# Machine-learning estimates for known or invented materials

- monolayer PdSe2 on Ru(10-10): ML-r2SCAN+rVV10 work of adhesion W$_{adh}$ for rigid separation 4.6 J/m2